Co2GeS4(010) surface [No. 31] / ML-r2SCAN+rVV10 / ionization potential (IP): 5.69 eV